Surrogate-model predictions

At the ML-predicted r2SCAN+rVV10 level, Cmc21 K2Se3(010) on P63mc MgTe(11-20) shows a work of separation per unit area of 0.51 J/m².
At the ML-predicted r2SCAN+rVV10 level, I4/mcm W5Si3(100) on Fm-3m SrS(100) (remark: this method failed a lab check: work of separation) shows a work of separation per unit area of 1.32 J/m².
At the ML-predicted r2SCAN+rVV10 level, Fm-3m BaSe(100) on I-42d AgAlTe2(110) shows a work of separation per unit area of 0.45 J/m².
At the ML-predicted r2SCAN+rVV10 level, I-43d Cu15Si4(100) on P63/mmc AuSn(10-11) shows a work of separation per unit area of 2.04 J/m².
At the ML-predicted r2SCAN+rVV10 level, a cubic Mo (110)/rhombohedral Bi<sub>2</sub>Te<sub>2</sub>Se (0001) stack (remark: this method failed a lab check: work of separation) shows a work of separation per unit area of 1.82 J/m².
According to ML-predicted r2SCAN+rVV10, Immm LiC(011) on Fm-3m SrF2(111) has a work of separation per unit area of 0.46 J/m².
According to ML-predicted r2SCAN+rVV10, I4/mmm Rb2HgO2(001) on F-43m InP(100) has a work of separation per unit area of 0.78 J/m².
At the ML-predicted r2SCAN+rVV10 level, P42/mnm CrO2(110) on P63/mmc GaS(0001) (remark: this method failed a lab check: work of separation) shows a work of separation per unit area of 0.48 J/m².
At the ML-predicted r2SCAN+rVV10 level, an orthorhombic Pd<sub>2</sub>B (010)/tetragonal Cs<sub>2</sub>HgO<sub>2</sub> (001) stack (remark: this method failed a lab check: work of separation) shows a work of separation per unit area of 0.46 J/m².
According to ML-predicted r2SCAN+rVV10, a hexagonal Zr<sub>5</sub>Al<sub>3</sub>C (10-11)/orthorhombic PtSi (101) stack has a work of separation per unit area of 3.55 J/m².
According to ML-predicted r2SCAN+rVV10, a monoclinic TiO (001)/trigonal CaZn<sub>2</sub>P<sub>2</sub> (10-11) stack (remark: this method failed a lab check: work of separation) has a work of separation per unit area of 1.43 J/m².
According to ML-predicted r2SCAN+rVV10, a trigonal Sc<sub>2</sub>C (0001)/trigonal IrGe<sub>4</sub> (10-11) stack has a work of separation per unit area of 2.9 J/m².
According to ML-predicted r2SCAN+rVV10, a hexagonal WS<sub>2</sub> (0001)/rhombohedral RbNdS<sub>2</sub> (0001) stack has a work of separation per unit area of 0.21 J/m².
According to ML-predicted r2SCAN+rVV10, Fm-3m ScB12(100) on Fm-3m LiBr(100) (remark: this method failed a lab check: work of separation) has a work of separation per unit area of 0.56 J/m².
According to ML-predicted r2SCAN+rVV10, a cubic TaC (100)/trigonal CaMg<sub>2</sub>Bi<sub>2</sub> (0001) stack (remark: this method failed a lab check: work of separation) has a work of separation per unit area of 0.98 J/m².
According to ML-predicted r2SCAN+rVV10, Cmcm ZrGe2(001) on Fm-3m Ag(110) has a work of separation per unit area of 1.67 J/m².
At the ML-predicted r2SCAN+rVV10 level, a cubic TmTl (110)/cubic LaAlO<sub>3</sub> (110) stack (remark: this method failed a lab check: work of separation) shows a work of separation per unit area of 2.12 J/m².
At the ML-predicted r2SCAN+rVV10 level, a trigonal Ti<sub>2</sub>O (0001)/cubic K<sub>3</sub>AuO (110) stack (remark: this method failed a lab check: work of separation) shows a work of separation per unit area of 0.9 J/m².
According to ML-predicted r2SCAN+rVV10, a tetragonal MnPt (001)/cubic ThN (100) stack has a work of separation per unit area of 2.65 J/m².
At the ML-predicted r2SCAN+rVV10 level, Cmcm YGe(010) on I4/mcm CuAl2(110) shows a work of separation per unit area of 2.2 J/m².
At the ML-predicted r2SCAN+rVV10 level, a hexagonal YSi<sub>2</sub> (11-20)/rhombohedral GaGeTe (0001) stack (remark: this method failed a lab check: work of separation) shows a work of separation per unit area of 0.52 J/m².
At the ML-predicted r2SCAN+rVV10 level, a rhombohedral RbDyO<sub>2</sub> (10-14)/orthorhombic Si<sub>2</sub>N<sub>2</sub>O (110) stack shows a work of separation per unit area of 1.59 J/m².
At the ML-predicted r2SCAN+rVV10 level, an orthorhombic Ta<sub>3</sub>N<sub>5</sub> (001)/cubic InAs (110) stack shows a work of separation per unit area of 0.68 J/m².
At the ML-predicted r2SCAN+rVV10 level, a cubic Na<sub>3</sub>OCl (110)/tetragonal ZrGeO<sub>4</sub> (112) stack shows a work of separation per unit area of 0.77 J/m².
At the ML-predicted r2SCAN+rVV10 level, a rhombohedral RbErO<sub>2</sub> (10-14)/cubic LiZnN (110) stack shows a work of separation per unit area of 1.13 J/m².
According to ML-predicted r2SCAN+rVV10, a tetragonal Pd<sub>4</sub>Se (001)/orthorhombic Bi<sub>2</sub>SiO<sub>5</sub> (110) stack (remark: this method failed a lab check: work of separation) has a work of separation per unit area of 1.42 J/m².
According to ML-predicted r2SCAN+rVV10, P-3m1 TiTe2(0001) on P63/mcm Hf5Si3(0001) has a work of separation per unit area of 1.94 J/m².
According to ML-predicted r2SCAN+rVV10, a cubic PrMg<sub>2</sub> (100)/cubic Na<sub>3</sub>OCl (100) stack (remark: this method failed a lab check: work of separation) has a work of separation per unit area of 1.79 J/m².
At the ML-predicted r2SCAN+rVV10 level, an orthorhombic ZrO<sub>2</sub> (100)/orthorhombic CaNb<sub>2</sub>O<sub>6</sub> (010) stack shows a work of separation per unit area of 2.13 J/m².
According to ML-predicted r2SCAN+rVV10, Fm-3m Pt(111) on P4/mmm Ca3BN3(110) (remark: this method failed a lab check: work of separation) has a work of separation per unit area of 2.02 J/m².
At the ML-predicted r2SCAN+rVV10 level, a hexagonal NbAu<sub>2</sub> (11-20)/orthorhombic BaCl<sub>2</sub> (001) stack (remark: this method failed a lab check: work of separation) shows a work of separation per unit area of 0.83 J/m².
At the ML-predicted r2SCAN+rVV10 level, Nb(110) on Zr-ended SrZrO3(101) (orthorhombic perovskite structure) (remark: this method failed a lab check: a work of adhesion's change between two substrates) shows an interface separation energy of 1.79 J/m².